Rough figures, taken from calculations and perturbed at random

At the approximate HSE06 level, Al on Zr's site next to interstitial H in HfZrO4 in Pc (an ordered alloy) shows a (+/0) thermodynamic transition level above the valence band edge of 0.83 eV.
According to approximate HSE06, the F-Zr pair (F_O–Zr_Ga) in beta-gallium sesquioxide in C2/m (remark: F_O–Zr_Ga(0) has rearranged away from the named sites; at or just beyond a band edge in HSE06) has a (2+/0) thermodynamic transition level above the valence band edge of 4.61 eV.
According to approximate HSE06, the Si-vacancy pair (Si_Al–Vac_O) in theta-aluminum(III) oxide has a (0/−) thermodynamic transition level above the valence band edge of 5.86 eV.
According to approximate HSE06, the S-H pair (S_O–Hᵢ) in m-hafnium(IV) oxide (remark: S_O–H_i(+5) may not be converged; a level of S_O–H_i may be missing) has a (5+/3+) thermodynamic transition level above the valence band edge of 1.09 eV.
According to approximate HSE06, the Ga-Ga pair (Ga_Sn–Ga_Sn) in α-tin(II) oxide in P4/nmm has a (0/2−) thermodynamic transition level above the valence band edge of 0.47 eV.
At the approximate HSE06 level, the Be-vacancy pair (Be_Al–Vac_Al) in wurtzite aluminium nitride (remark: Be_Al–v_Al(+2) can rearrange into a lower defect; the host may rearrange around Be_Al–v_Al(+2); Be_Al–v_Al(+1) can rearrange into a lower defect; the host may rearrange around Be_Al–v_Al(+1); Be_Al–v_Al can rearrange into a lower defect) shows a (2+/+) thermodynamic transition level above the valence band edge of 0.71 eV.
According to approximate HSE06, the B–vacancy pair (B_C–Vac_C) in C (carbon) in Fd3̄m has a (0/−) thermodynamic transition level above the valence band edge of 2.2 eV.
According to approximate HSE06, Li on Zn's site next to Mg on Zn's site in InGaZnO4 in P2/m (an ordered alloy) has a (+/0) thermodynamic transition level above the valence band edge of 0.34 eV.
According to approximate HSE06, the N-vacancy pair (N_Te–Vac_Te) in zinc blende ZnTe (remark: the host may rearrange around N_Te–v_Te(-1); N_Te–v_Te can rearrange into a lower defect) has a (+/−) thermodynamic transition level above the valence band edge of 1.41 eV.
According to approximate HSE06, B on Si's site next to Ge on Si's site in 4H-SiC in P63mc (remark: at or just beyond a band edge in HSE06) has a (+/0) thermodynamic transition level above the valence band edge of -0.18 eV.
According to approximate HSE06, the As-C pair (As_Si–C_O) in quartz (silicon(IV) oxide) in P3₂21 (remark: As_Si–C_O(-3) has rearranged away from the named sites; the host may rearrange around As_Si–C_O(-3); As_Si–C_O(-3) may not be converged; As_Si–C_O can rearrange into a lower defect) has a (−/3−) thermodynamic transition level above the valence band edge of 7.18 eV.
According to approximate HSE06, the C-Fe pair (C_Ga–Fe_Ga) in wurtzite gallium mononitride in P6₃mc has a (2+/+) thermodynamic transition level above the valence band edge of 0.54 eV.